Formula  Method  Remark  Hole barrier from the first layer into the second [eV]
CaZr0.5Sn0.5O3/Ba0.5Sr0.5ZrO3, (001) orientation, at the in-plane lattice constant of SrZr0.75Hf0.25O3  an ML model of a dielectric-dependent hybrid + SOC  this method failed a lab check  -0.15
KTa0.75Nb0.25O3/Ba0.5Sr0.5TiO3 on CaHfO3(001)  an ML model of a dielectric-dependent hybrid + SOC  this method failed a lab check  -0.33
β-Al0.75In0.5Ga0.75O3/β-Al0.75Ga1.25O3 on β-In0.25Ga1.75O3(010)  an ML model of a dielectric-dependent hybrid + SOC  this method failed a lab check  -0.02
β-AlGaO3/β-AlIn0.25Ga0.75O3 on β-Al1.5In0.5O3(010)  an ML model of a dielectric-dependent hybrid + SOC  this method failed a lab check  0.08
β-Al1.25Ga0.75O3/β-Al0.5In0.25Ga1.25O3, (001) orientation, at the in-plane lattice constant of β-Al0.75In0.25GaO3  an ML model of a dielectric-dependent hybrid + SOC  this method failed a lab check  -0.25
K0.5Ag0.5TaO3/SrZr0.25Ti0.75O3, (001) orientation, at the in-plane lattice constant of SrTiO3  an ML model of a dielectric-dependent hybrid + SOC  this method failed a lab check  0.29
Na0.5Ag0.5NbO3/SrZr0.75Hf0.25O3, (001) orientation, at the in-plane lattice constant of Ca0.5Pb0.5HfO3  an ML model of a dielectric-dependent hybrid + SOC  this method failed a lab check  1.12
BiAl0.5Sc0.5O3/Ba0.5Ca0.5Hf0.25Ti0.75O3, (001) orientation, at the in-plane lattice constant of NaSbO3  an ML model of a dielectric-dependent hybrid + SOC  this method failed a lab check  1.06
Sr0.5Pb0.5Sn0.5Ti0.5O3/NaNb0.75Sb0.25O3 on SrTiO3(001)  an ML model of a dielectric-dependent hybrid + SOC  this method failed a lab check  1.14
β-In0.25Ga1.75O3/β-Al1.25In0.5Ga0.25O3, (001) orientation, at the in-plane lattice constant of β-Ga2O3  an ML model of a dielectric-dependent hybrid + SOC  this method failed a lab check  0.13
β-In0.5Ga1.5O3/β-ScGaO3, (−201) orientation, at the in-plane lattice constant of β-Al1.25In0.25Ga0.5O3  an ML model of a dielectric-dependent hybrid + SOC  this method failed a lab check  0.35
BaTiO3/KNb0.75Sb0.25O3, (001) orientation, at the in-plane lattice constant of SrSnO3  an ML model of a dielectric-dependent hybrid + SOC  this method failed a lab check  0.36
β-Al0.75In0.25GaO3/β-Al1.25Ga0.75O3, (−201) orientation, at the in-plane lattice constant of β-Ga2O3  an ML model of a dielectric-dependent hybrid + SOC  this method failed a lab check  0.34
PbSnO3/Sr0.5Pb0.5Sn0.5Ti0.5O3, (001) orientation, at the in-plane lattice constant of SrZrO3  an ML model of a dielectric-dependent hybrid + SOC  this method failed a lab check  -0.07
CaHf0.25Sn0.75O3/PbSnO3, (001) orientation, at the in-plane lattice constant of PbHfO3  an ML model of a dielectric-dependent hybrid + SOC  this method failed a lab check  -1.13
β-Al1.5Ga0.5O3/β-AlIn0.25Ga0.75O3, (010) orientation, at the in-plane lattice constant of β-Al0.75Ga1.25O3  an ML model of a dielectric-dependent hybrid + SOC  this method failed a lab check  -0.07
LaSc0.75In0.25O3/Sr0.5Pb0.5Sn0.25Ti0.75O3, (001) orientation, at the in-plane lattice constant of SrTiO3  an ML model of a dielectric-dependent hybrid + SOC  this method failed a lab check  -0.84
KTaO3/Y0.5Bi0.5ScO3, (001) orientation, at the in-plane lattice constant of PrScO3  an ML model of a dielectric-dependent hybrid + SOC  this method failed a lab check  -0.80
KTaO3/AgTaO3, (001) orientation, at the in-plane lattice constant of BaSn0.5Ge0.5O3  an ML model of a dielectric-dependent hybrid + SOC  this method failed a lab check  -0.56
KTa0.25Sb0.75O3/BaTiO3, (001) orientation, at the in-plane lattice constant of SrTiO3  an ML model of a dielectric-dependent hybrid + SOC  this method failed a lab check  -1.04
β-Al1.25In0.5Ga0.25O3/β-Al1.25Ga0.75O3 on β-AlGaO3(010)  an ML model of a dielectric-dependent hybrid + SOC  this method failed a lab check  -0.01
β-Al1.25In0.25Ga0.5O3/β-Al0.5Ga1.5O3, (010) orientation, at the in-plane lattice constant of β-AlIn0.25Ga0.75O3  an ML model of a dielectric-dependent hybrid + SOC  this method failed a lab check  -0.22
LaGa0.5Y0.5O3/LaSc0.75Lu0.25O3 on SrTiO3(001)  an ML model of a dielectric-dependent hybrid + SOC  this method failed a lab check  -0.33
KNbO3/SrZrO3, (001) orientation, at the in-plane lattice constant of YGaO3  an ML model of a dielectric-dependent hybrid + SOC  this method failed a lab check  0.28
β-Al0.25In0.5Ga1.25O3/β-Al0.5In0.5GaO3, (010) orientation, at the in-plane lattice constant of β-Al1.5In0.25Ga0.25O3  an ML model of a dielectric-dependent hybrid + SOC  this method failed a lab check  -0.06
β-Al0.75Ga1.25O3/β-Al1.5Ga0.5O3, (010) orientation, at the in-plane lattice constant of β-Ga2O3  an ML model of a dielectric-dependent hybrid + SOC  this method failed a lab check  0.15
SrHf0.75Ti0.25O3/Ba0.5Sr0.5ZrO3 on PbZrO3(001)  an ML model of a dielectric-dependent hybrid + SOC  this method failed a lab check  0.22
SrZr0.25Sn0.75O3/LaScO3, (001) orientation, at the in-plane lattice constant of PbZr0.5Hf0.5O3  an ML model of a dielectric-dependent hybrid + SOC  this method failed a lab check  -0.55
β-Al0.25Ga1.75O3/β-Al0.75In0.5Ga0.75O3, (001) orientation, at the in-plane lattice constant of β-In0.25Ga1.75O3  an ML model of a dielectric-dependent hybrid + SOC  this method failed a lab check  -0.01
β-Al0.25Ga1.75O3/β-Al0.25In0.5Ga1.25O3, (001) orientation, at the in-plane lattice constant of β-Al0.75In0.25GaO3  an ML model of a dielectric-dependent hybrid + SOC  this method failed a lab check  -0.19
YScO3/SrHfO3 on PbZr0.25Hf0.75O3(001)  an ML model of a dielectric-dependent hybrid + SOC  this method failed a lab check  0.62
β-AlGaO3/β-Ga2O3 on β-Al1.25In0.5Ga0.25O3(−201)  an ML model of a dielectric-dependent hybrid + SOC  this method failed a lab check  -0.17